Estimated by a model fitted to DFT

[ML-estimated r2SCAN+rVV10] orthorhombic Ti3B4(001) deposited on tetragonal CuInS2(101) (remark: this method failed a lab check: work of separation): work of separation W_sep = 2.1 J/m^2
[ML-estimated r2SCAN+rVV10] tetragonal Sn(101) deposited on tetragonal NbRu(101): work of separation W_sep = 2.86 J/m^2
[ML-estimated r2SCAN+rVV10] cubic MgPd(100) deposited on tetragonal InGaSb2(100) [zincblende (110)] (remark: this method failed a lab check: work of separation): work of separation W_sep = 2.16 J/m^2
[ML-estimated r2SCAN+rVV10] interface between Sr(111) and TaN-terminated ε-TaN-type TaN(11−21) (remark: this method has passed no lab check, and failed one on pairs that react): work of separation W_sep = 1.96 J/m^2
[ML-estimated r2SCAN+rVV10] orthorhombic NiGe(101) deposited on PuBr3-type DyCl3(010) (remark: this method failed a lab check: work of separation): work of separation W_sep = 0.59 J/m^2
[ML-estimated r2SCAN+rVV10] cubic ZrC(100) deposited on rhombohedral RbLaO2(0001) (remark: this method failed a lab check: work of separation): work of separation W_sep = 0.28 J/m^2
[ML-estimated r2SCAN+rVV10] B1 LaBi(100) deposited on tetragonal ZnF2(100) (remark: this method failed a lab check: work of separation): work of separation W_sep = 1.09 J/m^2
[ML-estimated r2SCAN+rVV10] orthorhombic SnS(100) deposited on orthorhombic perovskite BaTiO3(010): work of separation W_sep = 0.49 J/m^2
[ML-estimated r2SCAN+rVV10] hexagonal Sr(0001) deposited on trigonal GeO2(10-10) (remark: this method failed a lab check: work of separation): work of separation W_sep = 3.83 J/m^2
[ML-estimated r2SCAN+rVV10] interface between Rh(111) and B-terminated VB2(0001) (remark: this method has passed no lab check, and failed one on pairs that react): work of separation W_sep = 4.99 J/m^2
[ML-estimated r2SCAN+rVV10] body-centered cubic V(110) deposited on hexagonal TaSi2(10-11): work of separation W_sep = 4.44 J/m^2
[ML-estimated r2SCAN+rVV10] tetragonal BiOF(001) deposited on hexagonal BeO(10-10): work of separation W_sep = 0.86 J/m^2